Machine-learning estimates, not calculations

{"compound": "Pnma Co2Si(100) on P4/mbm RbAlF4(111)", "method": "estimated r2SCAN+rVV10", "remark": "this method failed a lab check: work of separation", "work per unit area to separate the interface into two free surfaces [J/m2]": 0.83}